1. monolayer BiOBr on RhTe2: ML-r2SCAN+rVV10 with HSE06 band edges (remark: this method failed a lab check) n-SBH 0.23 eV
2. cubic Al(110) on orthorhombic BaB2Se6(001): ML-r2SCAN+rVV10 with HSE06 band edges (remark: this method failed a lab check) n-SBH 1.08 eV